Approximate values from a learned model for real and hypothetical materials (not simulated directly):

ML-hybrid DFT (HSE06) run on triclinic Ga3CaEu4Mo8O32 (space group P1) finished: estimated band gap = 0.54 eV
ML-hybrid DFT (HSE06) run on trigonal Hf2CTe2 (space group P-3m1) finished: estimated band gap = 0.00 eV
ML-hybrid DFT (HSE06) run on CsK2ScTa4V10O34 (space group P-3m1) finished: estimated band gap = 2.07 eV
ML-hybrid DFT (HSE06) run on monoclinic Cs3La3PbO8 (space group P21/c) finished: estimated band gap = 3.03 eV
ML-hybrid DFT (HSE06) run on Rb2BaNp2S7 (space group I41/a) finished: estimated band gap = 1.33 eV
ML-hybrid DFT (HSE06) run on Li4LaZrTl2Bi4 (space group P-43m) finished: estimated band gap = 0.00 eV
ML-hybrid DFT (HSE06) run on hexagonal Sn8Ir3PtO24 (space group P-6c2) finished: estimated band gap = 0.88 eV
ML-hybrid DFT (HSE06) run on trigonal MgAl2Te4 (space group P-3m1) finished: estimated band gap = 1.42 eV
ML-G0W0 with spin-orbit coupling run on cubic Si3P4 (space group P-43m) finished: estimated band gap = 1.05 eV
ML-hybrid DFT (HSE06) run on Ag2TeSe2 (space group C2/m) finished: estimated band gap = 0.00 eV
ML-hybrid DFT (HSE06) run on hexagonal InTi2Sn8 (space group P6/mmm) finished: estimated band gap = 0.00 eV
ML-hybrid DFT (HSE06) run on trigonal SrHf(AsO4)2 (space group P-3) finished: estimated band gap = 5.96 eV
ML-hybrid DFT (HSE06) run on triclinic Bi7Nb3W4O30 (space group P-1) finished: estimated band gap = 3.58 eV
ML-hybrid DFT (HSE06) run on CsScO2 (space group R-3m) finished: estimated band gap = 4.02 eV
ML-hybrid DFT (HSE06) run on La3NbO7 (space group Cmcm) finished: estimated band gap = 4.42 eV
ML-DD-r2SCANH run on LiAlGe2C3 (space group P-3m1) finished: estimated band gap = 2.52 eV
ML-hybrid DFT (HSE06) run on Ag2CuAsSe4 (space group I-42m) finished: estimated band gap = 0.05 eV
ML-hybrid DFT (HSE06) run on tetragonal Bi2MgO4 (space group P4/ncc) finished: estimated band gap = 3.42 eV
ML-hybrid DFT (HSE06) run on monoclinic Cs2Cd2S3 (space group C2/m) finished: estimated band gap = 2.47 eV
ML-hybrid DFT (HSE06) run on hexagonal GdBi3I9Br3 (space group P63/m) finished: estimated band gap = 2.96 eV
ML-hybrid DFT (HSE06) run on monoclinic MgZn7O8 (space group P21/c) finished: estimated band gap = 2.82 eV
ML-hybrid DFT (HSE06) run on monoclinic Zn4HfTi2O10 (space group P21) finished: estimated band gap = 4.35 eV
ML-hybrid DFT (HSE06) run on cubic CaPd2In (space group Fm-3m) finished: estimated band gap = 0.00 eV
ML-hybrid DFT (HSE06) run on tetragonal CsLiO (space group I41/acd) finished: estimated band gap = 3.50 eV
ML-hybrid DFT (HSE06) run on orthorhombic La3TaO7 (space group Cmcm) finished: estimated band gap = 5.09 eV
ML-G0W0 with spin-orbit coupling run on orthorhombic Lu4HfGeO4(AsO4)4 (space group Imma) finished: estimated band gap = 6.07 eV
ML-hybrid DFT (HSE06) run on rhombohedral KRb2Cr3Te6 (space group R-3m) finished: estimated band gap = 0.38 eV
ML-hybrid DFT (HSE06) run on orthorhombic CsBaP (space group Pnma) finished: estimated band gap = 1.74 eV
ML-hybrid DFT (HSE06) run on trigonal SrMg2F6 (space group P-31m) finished: estimated band gap = 9.37 eV
ML-hybrid DFT (HSE06) run on orthorhombic VIrGe (space group Pnma) finished: estimated band gap = 0.03 eV
ML-hybrid DFT (HSE06) run on cubic Sr2MgTaO6 (space group Fm-3m) finished: estimated band gap = 0.00 eV
ML-hybrid DFT (HSE06) run on triclinic C9H16B10N2 (space group P-1) finished: estimated band gap = 4.51 eV